Estimates for ideal, clean interfaces

- Cmmm Ta5B6(010)/P-3m1 PtSe2(0001): ML-estimated r2SCAN+rVV10 work of separation 1.15 J/m²
- La(001) on TiSi-ended Ti5Si3(0001) (Mn5Si3 structure): ML-estimated r2SCAN+rVV10 (remark: this method has passed no lab check, and failed one on pairs that react) work of separation 2.57 J/m²
- P4/nmm ZrS(001) on Pcca BiGaO3(100): ML-estimated r2SCAN+rVV10 (remark: this method failed a lab check: work of separation) work of separation 1.08 J/m²
- R-3m PtCoO2(0001)/Cmcm ScSi(010): ML-estimated r2SCAN+rVV10 work of separation 5.12 J/m²
- Fd-3m LuRh2(110)/I-43m Pd16S7(110): ML-estimated r2SCAN+rVV10 work of separation 3.61 J/m²
- Fm-3m Ag(111)/Pnma PbBr2(100): ML-estimated r2SCAN+rVV10 (remark: this method failed a lab check: work of separation) work of separation 0.35 J/m²
- P2_13 RuSi(110)/I-43d Th3Sb4(110): ML-estimated r2SCAN+rVV10 work of separation 2.54 J/m²
- Pbam Y4C5(010)/Cmcm NiB(111): ML-estimated r2SCAN+rVV10 work of separation 2.82 J/m²
- Fm-3m La(110)/Imma BaAg2(112): ML-estimated r2SCAN+rVV10 work of separation 1.54 J/m²
- Cmcm BaPd(010) on Pm-3m CsBr(110): ML-estimated r2SCAN+rVV10 (remark: this method failed a lab check: work of separation) work of separation 0.35 J/m²
- Sb(0001) on ZrSiO4(101) (zircon structure): ML-estimated r2SCAN+rVV10 (remark: this method failed a lab check: a work of adhesion's change between two substrates) work of separation 0.42 J/m²
- Pbcn Mo2C(101)/P6_3/mmc Zr(10-11): ML-estimated r2SCAN+rVV10 work of separation 4.71 J/m²
- BaWO4(001)–CoAl(110) interface: ML-estimated r2SCAN+rVV10 (remark: this method failed a lab check: a work of adhesion's change between two substrates) work of separation 0.54 J/m²
- Im-3m Fe(110)/I4/mcm Co2B(101): ML-estimated r2SCAN+rVV10 work of separation 4.28 J/m²
- P4/mmm FePt(001)/Fd-3m LiZn(111): ML-estimated r2SCAN+rVV10 work of separation 3.02 J/m²
- Immm Sr2PdO3(001)/P-3m1 HfS2(0001): ML-estimated r2SCAN+rVV10 work of separation 0.49 J/m²